Machine-learning estimates, not calculations

| crystal | symmetry | system | functional | pairing energy (positive if bound) for Fe_i′ + Ni_i′ -> (Fe_i-Ni_i)′′ [eV] |
|---|---|---|---|---|
| monoclinic hafnium oxide | P2_1/c | Ni_i–Fe_i | ML-estimated DFT-HSE06 | 0.68 |